ML-r2SCAN gives the (111) cubic Ga7Li9N8 surface in F-43m a surface energy γ of 0.84 J/m².

ML-r2SCAN+rVV10 gives the (10-14) rhombohedral BiNaTe2 surface in R-3m a surface energy γ of 0.35 J/m².

ML-r2SCAN predicts that the (100) monoclinic Sb5Sc6Se surface in C2/m has a surface energy γ of 0.57 J/m².

ML-r2SCAN predicts that the (100) cubic GaIrRuZr surface in F-43m has a surface energy γ of 2.57 J/m².

ML-r2SCAN predicts that the (31-2) monoclinic Ga3RuZr2 surface in Cm has a surface energy γ of 1.55 J/m².

ML-PBEsol predicts that the (11-20) rhombohedral Al5GeP4 surface in R3m has a surface energy γ of 0.90 J/m².

ML-r2SCAN gives the (0001) surface of Co3Ge4Mo4Ir in P3m1 a surface energy γ of 2.04 J/m².

ML-r2SCAN gives the (001) tetragonal Cr2Ni9Rh surface in P4/mmm a surface energy γ of 2.36 J/m².